Rough figures, taken from calculations and perturbed at random

Crystal  System  Functional  Remark  Result
4H-carborundum  Mg_Si–V_Si pair  approximate DFT-HSE06  Mg_Si–v_Si(-2) can rearrange into a lower defect; Mg_Si–v_Si(-3) can rearrange into a lower defect; Mg_Si–v_Si can rearrange into a lower defect  transition level above valence band (-2/-3) 2.01 eV
m-hafnium(IV) oxide  S_O–V_O pair  approximate DFT-HSE06  S_O–v_O(+8) is lower with its parts further apart; S_O–v_O(+8) has rearranged away from the named sites; S_O–v_O(+8) may not be converged; S_O–v_O(+6) is lower with its parts further apart; S_O–v_O(+6) has rearranged away from the named sites; S_O–v_O(+6) may not be converged; the host may rearrange around S_O–v_O(+6); the host may rearrange around S_O–v_O(+8); a level of S_O–v_O may be missing  transition level above valence band (+8/+6) 0.75 eV